Calculated results with some random noise added

Task: estimate the approximate HSE06 result for the titanium–scandium complex (Ti_Zr–Sc_Zr) in monoclinic ZrO2.
Answer: binding energy (energy cost of separating the pair) for Sc_Zr′ + Ti_Zr′ -> (Sc_Zr–Ti_Zr)′′ 0.01 eV

Task: estimate the approximate HSE06 result for the phosphorus–arsenic complex (P_Ge–As_Ge) in Ge.
Answer: binding energy (energy cost of separating the pair) for As_Ge^{•} + P_Ge^{•} -> (As_Ge–P_Ge)^{••} -0.76 eV

Task: estimate the approximate HSE06 result for the strontium–tin complex (Sr_Hf–Sn_Hf) in m-HfO2 (remark: the host may rearrange around Sn_Hf–Sr_Hf(+1); a lower state of Sn_Hf–Sr_Hf(+1) may be missing; the host may rearrange around Sr_Hf(+1)).
Answer: binding energy (energy cost of separating the pair) for Sn_Hf^{×} + Sr_Hf^{•} -> (Sn_Hf–Sr_Hf)^{•} 0.25 eV

Q: What does approximate HSE06 give for Sn on Si's site next to interstitial Li in diamond cubic Si (space group Fd-3m)?
A: The binding energy (energy cost of separating the pair) for neutral pair from neutral constituents is 0.31 eV.